Machine-learning estimates, not calculations

At the ML-estimated r²SCAN+rVV10 level, fcc Cu (111) grown on rock-salt HoS (100) shows a work of separation of 1.71 J/m².
At the ML-estimated r²SCAN+rVV10 level, Fm-3m NdSe(100) on I4/mmm Ca4As2O(101) (remark: this method failed a lab check: work of separation) shows a work of separation of 0.92 J/m².
At the ML-estimated r²SCAN+rVV10 level, Hf (0001) on a VB (111) (CrB type) substrate (remark: this method has passed no lab check, and failed one on pairs that react) shows a work of separation of 4.64 J/m².
At the ML-estimated r²SCAN+rVV10 level, L12 ThRh<sub>3</sub> (100) grown on bcc Na (110) shows a work of separation of 1.7 J/m².
According to ML-estimated r²SCAN+rVV10, La(001) on V-ended V3Si(111) (A15 structure) (remark: this method has passed no lab check, and failed one on pairs that react) has a work of separation of 2.75 J/m².
At the ML-estimated r²SCAN+rVV10 level, tetragonal Hf<sub>2</sub>Ge (101) grown on orthorhombic SrCO<sub>3</sub> (101) (remark: this method failed a lab check: work of separation) shows a work of separation of 1.04 J/m².
At the ML-estimated r²SCAN+rVV10 level, P6/mmm ScB2(10-11) on P21/m TaS3(10-1) shows a work of separation of 1.19 J/m².
At the ML-estimated r²SCAN+rVV10 level, cubic LuMg (100) grown on orthorhombic BaZnF<sub>4</sub> (110) (remark: this method failed a lab check: work of separation) shows a work of separation of 2.7 J/m².